Learned estimates of DFT results for possibly hypothetical materials:

When V₃B₄(001) on a hexagonal BN(0001) substrate is calculated with ML-r2SCAN+rVV10 (remark: this method failed a lab check), the work of separation W_sep is 0.8 J/m2.
When the Fe(110)–1L-WSSe (S side down) interface is calculated with ML-r2SCAN+rVV10 with HSE06 band edges (remark: this method failed a lab check), the barrier height Φ_Bn is 0.6 eV.
When CaRuW2Cl2O12 in Pnma is calculated with ML-r2SCAN+rVV10, the m_h is 9 m0.
When melt-quenched amorphous silicon strontium oxynitride (Si₀.₆₉Sr₀.₃₁O₀.₆₄₄N₀.₆₉₇) is calculated with ML-r2SCAN+rVV10 (remark: a learned potential made the glass), the energy of formation is -2.1 eV atom⁻¹.
We ran ML-r2SCAN and HSE06 on double perovskite LiLa₂ReO₆ and found that its static dielectric constant κ is 25.
We ran ML-DFT-r2SCAN on SrSc₂S₃ in P3̄m1 and found that its rigidity modulus is 51 GPa.
We ran ML-DFT-r2SCAN on a neutral vacancy on the Sc sublattice in Sc₂TiC₃ in P3̄m1 (Sc-rich) and found that its E_form is 5.1 eV.
We ran ML-DFT-HSE06 on interstitial H in RbSbOF4 in P21/m (remark: further charges may be stable) and found that its charge-state transition level (0/-) referenced to the VBM is 4.5 eV.
When C₁₄H₁₁FN₂O₃ in Cc is calculated with ML-DFT-r2SCAN, the static dielectric constant κ is 4.1.
When diyttrium trisulfide in R3̄m is calculated with ML-r2SCAN+rVV10, the orientation-averaged linear expansion coefficient α(300 K) is 12 ×10⁻⁶ K⁻¹.
We ran ML-r2SCAN with HSE06's shift on melt-quenched amorphous Si₀.₇Zr₀.₁₁Ca₀.₁Zn₀.₀₉Ox (remark: a learned potential made the glass; this method failed a lab check) and found that its estimated optical band gap (Tauc) is 6.0 eV.
We ran ML-r2SCAN+rVV10 on melt-quenched amorphous Se₀.₄₆Hf₀.₄₂As₀.₁₂ (remark: a learned potential made the glass) and found that its elastic modulus is 69 GPa.
We ran ML-DFT-r2SCAN on Sc6In5Al in Cmmm and found that its rigidity modulus is 42 GPa.
When melt-quenched amorphous Se₀.₈₆Si₀.₀₉Ge₀.₀₅ is calculated with ML-r2SCAN+rVV10 (remark: a learned potential made the glass), the energy of formation is -0.1 eV atom⁻¹.
When the interface between Au(111) and Ca-terminated CaSnO₃(010) (orthorhombic perovskite type) is calculated with ML-r2SCAN+rVV10 with HSE06 band edges, the barrier height Φ_Bn is 1.6 eV.
We ran ML-r2SCAN with HSE06 band edges on the InAs(110)/HfGe interface (remark: this method failed a lab check) and found that its barrier height Φ_Bn is -0.5 eV.